Rough figures, taken from calculations and perturbed at random

[approximate HSE06] monoclinic ZrO2 (space group P21/c), complex of Ti in place of one Zr atom and the Zr vacancy (remark: Ti_Zr–v_Zr can rearrange into a lower defect; v_Zr can rearrange into a lower defect): binding energy of the -4 complex = 0.23 eV
[approximate HSE06] 4H-SiC (space group P63mc), B on C's site next to vanadium (V, which isn't a vacancy) on Si's site: E_bind (neutral pair from neutral constituents, isolated defects minus complex) = 1.03 eV
[approximate HSE06] monoclinic HfO2, Ba_Hf-F_O complex: energy lowering upon pairing, Ba_Hf(-2) + F_O(-1) → Ba_Hf–F_O(-3) = 0.9 eV